Predictions of a model fitted to DFT

We ran ML-r2SCAN+rVV10 on face-centered cubic Pd(111) deposited on TiO₂(112) (I4₁/amd) (remark: this method failed a lab check) and found that its interfacial work of separation is 1.05 J/m2.

We ran ML-r2SCAN+rVV10 on face-centered cubic Pt(111) deposited on ThTe₂(0001) (P-3m1), fit 2 (remark: this method failed a lab check) and found that its interfacial work of separation is 1.16 J/m2.

We ran ML-r2SCAN+rVV10 on triclinic CaGe₂O₅(010) deposited on orthorhombic Na₂S₅(011) (remark: this method failed a lab check) and found that its interfacial work of separation is 0.52 J/m2.

When pyrite-type PdSb₂(111) deposited on cubic Laves phase HfMo₂(111) is calculated with ML-r2SCAN+rVV10 (remark: this method failed a lab check), the interfacial work of separation is 3.79 J/m2.

We ran ML-r2SCAN+rVV10 on hexagonal Nb₂AlC(0001) deposited on orthorhombic PdSe₂(001) (remark: this method failed a lab check) and found that its interfacial work of separation is 3.14 J/m2.

When cubic Ir(111) deposited on cubic AlSb(110) is calculated with ML-r2SCAN+rVV10 (remark: this method failed a lab check), the interfacial work of separation is 2.76 J/m2.

We ran ML-r2SCAN+rVV10 on Im-3m Li(100) on Fm-3m HoAs(100) (remark: this method failed a lab check) and found that its interfacial work of separation is 1.10 J/m2.

When cubic PbSe(100) deposited on cubic PdCu₃(100) is calculated with ML-r2SCAN+rVV10 (remark: this method failed a lab check), the interfacial work of separation is 1.65 J/m2.